Estimated by a model fitted to DFT

- polar orthorhombic HfO2, Al on Hf's site next to Be on Hf's site: estimated HSE06 binding energy, neutral complex from neutral partners 1.45 eV
- quartz (SiO2) (P3221), substitutional Ga on the Si sublattice next to Zn on the Si site: estimated HSE06 reaction energy gain for Ga_Si(-1) + Zn_Si(-1) → Ga_Si–Zn_Si(-2) -0.27 eV
- BN (F-43m), nearest-neighbour pair of the B_N substitutional defect and Na substituting for B: estimated HSE06 binding energy for B_N(0) + Na_B(0) → B_N–Na_B(0) 3.68 eV
- β-Ga2O3, Se on O's site next to interstitial Li: ML-estimated HSE06 binding energy in the neutral charge state 0.07 eV
- wurtzite GaN, interstitial Ga directly beside a single P atom replacing Ga: estimated HSE06 binding energy (positive if they attract) (P_Ga(0) + Ga_i(+1) + 2 e⁻ → P_Ga–Ga_i(-1)) 2.42 eV
- 4H-SiC, F_C-F_C pair: ML-predicted HSE06 binding energy (positive if they attract) (between neutral defects) 2.36 eV
- bixbyite In2O3, carbon at an oxygen site next to an extra, interstitial copper atom: estimated HSE06 energy released by the reaction C_O(+2) + Cu_i(+1) + 2 e⁻ → C_O–Cu_i(+1) 1.01 eV
- wurtzite AlN (P63mc), Sn on Al's site next to a vacancy of N: ML-predicted HSE06 binding energy (positive if they attract) (Sn_Al(-1) + v_N(0) → Sn_Al–v_N(-1)) 2.95 eV
- diamond cubic Si (Fd-3m), Te substituting for Si next to an extra, interstitial Na atom: ML-predicted HSE06 neutral-state association energy 0.41 eV
- Hf0.5Zr0.5O2 in hafnia's polar orthorhombic form, with Hf and Zr in alternate (001) planes, Al_Zr-V_Hf pair: estimated HSE06 binding energy (positive if they attract) (Al_Zr(-1) + v_Hf(0) → Al_Zr–v_Hf(-1)) 0.83 eV
- zinc-blende GaAs (F-43m), nearest-neighbour pair of one S atom in place of a host As atom and As at an interstitial site: ML-HSE06 binding energy associated with S_As(+1) + As_i(+1) → S_As–As_i(+2) -0.14 eV
- hexagonal La2O3 (P-3m1), Cu_i defect in the first coordination shell of a single Se atom replacing O: ML-HSE06 binding energy (positive if they attract) (Se_O(+4) + Cu_i(+2) → Se_O–Cu_i(+6)) -0.86 eV
- diamond-cubic Ge (Fd-3m), nearest-neighbor pair of Zn substituting for Ge and substitutional Lu on the Ge sublattice: ML-HSE06 fixed-charge binding energy for Lu_Ge(+1) + Zn_Ge(-2) + h⁺ → Lu_Ge–Zn_Ge(0) 1.3 eV
- β-Si3N4, Ti-on-Si substitution with Re occupying one Si site as its nearest neighbour: ML-HSE06 complex binding energy with E_F at the conduction band's bottom -0.9 eV
- α-Al2O3, one Zr atom in place of a host Al atom and substitutional Ga on the O site side by side: ML-HSE06 complex binding energy for total charge +1 0.89 eV
- quartz-type GeO2, aluminum in place of one germanium atom next to substitutional silicon on the germanium sublattice: ML-predicted HSE06 binding energy in the neutral charge state 0.17 eV